Properties predicted by machine learning for possibly hypothetical materials (not first-principles results)

## CrZn3/ZrO2
ML-r²SCAN results
remark: a learned potential made the glass
W_sep (unrelaxed): 1.03 J/m^2

## Re3Fe on amorphous HfO2 with 4.5 O/nm² between them
ML-r²SCAN results
remark: a learned potential made the glass
W_sep (unrelaxed): 2.68 J/m^2

## Mg3Au/HfO2, with 7 interfacial O atoms per nm²
ML-r²SCAN results
remark: a learned potential made the glass
W_sep (unrelaxed): 3.62 J/m^2

## NbSi/Al2O3
ML-r²SCAN results
remark: a learned potential made the glass
W_sep (unrelaxed): 1.27 J/m^2

## crystalline WTc/HfO2
ML-r²SCAN results
remark: a learned potential made the glass
W_sep (unrelaxed): 2.73 J/m^2

## crystalline Pt3W on amorphous HfSiO4 with 2 O/nm² between them
ML-r²SCAN results
remark: a learned potential made the glass
W_sep (unrelaxed): 1.40 J/m^2

## Nb3Al on amorphous SiO2
ML-r²SCAN results
remark: a learned potential made the glass
W_sep (unrelaxed): 1.45 J/m^2

## Mn3Al/Al2O3, with 4.5 interfacial O atoms per nm²
ML-r²SCAN results
remark: a learned potential made the glass
W_sep (unrelaxed): 2.23 J/m^2

## PtTi/HfO2, with 2 interfacial O atoms per nm²
ML-r²SCAN results
remark: a learned potential made the glass
W_sep (unrelaxed): 3.75 J/m^2

## crystalline SnSbC2 on amorphous HfO2
ML-r²SCAN results
remark: a learned potential made the glass
W_sep (unrelaxed): 0.83 J/m^2

## crystalline Pb3Os/Al2O3
ML-r²SCAN results
remark: a learned potential made the glass
W_sep (unrelaxed): 0.28 J/m^2

## CoTa/Al2O3, with 2 interfacial O atoms per nm²
ML-r²SCAN results
remark: a learned potential made the glass
W_sep (unrelaxed): 2.62 J/m^2

## CoIn/ZrO2, with 4.5 interfacial O atoms per nm²
ML-r²SCAN results
remark: a learned potential made the glass
W_sep (unrelaxed): 2.03 J/m^2

## Nb3Mo on amorphous Al2O3
ML-r²SCAN results
remark: a learned potential made the glass
W_sep (unrelaxed): 2.71 J/m^2

## Hf3Pt/SiO2
ML-r²SCAN results
remark: a learned potential made the glass
W_sep (unrelaxed): 2.97 J/m^2

## Pb3Re on amorphous Al2O3
ML-r²SCAN results
remark: a learned potential made the glass
W_sep (unrelaxed): 0.25 J/m^2